ML-DFT-r2SCAN gives a-Bi31.5Ge4.4Zn4O60.1 (remark: a learned potential made the glass) a static dielectric constant of 23.6.

ML-DFT-r2SCAN gives the (1 0 0) surface plane of orthorhombic BiCrTaO6 (bismuth chromium tantalum oxide) (space group Cmm2, orthorhombic) (from the bulk band edges) an IP of 5.95 eV.

an ML model of a dielectric-dependent hybrid with spin–orbit coupling gives LaAl0.5Y0.5O3/KTa0.5Nb0.5O3, pseudomorphic on KTaO3(001) (remark: this method failed a lab check) a CBM of the second layer relative to the first layer of -3.41 eV.

ML-DFT-r2SCAN gives amorphous Zn54Bi35Ti11 oxide (remark: a learned potential made the glass) a static dielectric constant of 20.5.